Estimated by a model fitted to DFT

estimated r2SCAN+rVV10 gives MgV2O6(10-1) on GeS(100) a work of separation of 0.5 J/m².